ML-DFT (r2SCAN) predicts that Gd1 O8 Zr3 (P-43m) has a vibrational zero-point energy of 61.8 meV/atom.